Estimates for ideal, clean interfaces

According to ML-predicted r2SCAN+rVV10, cubic AuZn(100) on a tetragonal PaAs₂(001) substrate has a work per unit area to separate the interface into two free surfaces of 1.6 J m⁻².
According to ML-predicted r2SCAN+rVV10, cubic ZrN(100) on a cubic ZrMo₂(100) substrate has a work per unit area to separate the interface into two free surfaces of 3.6 J m⁻².
At the ML-predicted r2SCAN+rVV10 level, MAX-phase V₂GaC(0001) on a monoclinic As₂Te₃(100) substrate (remark: this method failed a lab check: work of separation) shows a work per unit area to separate the interface into two free surfaces of 2.9 J m⁻².
According to ML-predicted r2SCAN+rVV10, cubic Ni₃Ge(100) on a tetragonal YSi₂(001) substrate has a work per unit area to separate the interface into two free surfaces of 4.7 J m⁻².